At the ML-r²SCAN+rVV10 level, RbUTaS6 (P312) shows an ab-plane hole mass of 1.19 m_0.
According to ML-DFT (r2SCAN), Ra₂Pr₂O₅ (radium praseodymium oxide) (P4/mmm) has an ab-plane hole mass of 1.24 m_0.
At the ML-DFT (r2SCAN) level, Ca₅Au₂O₈ (calcium gold oxide) (I4/mmm) shows an ab-plane hole mass of 1.51 m_0.
At the ML-DFT (r2SCAN) level, Ca₂HfO₄ (calcium hafnium oxide) (I4₁/acd) shows an ab-plane hole mass of 3.2 m_0.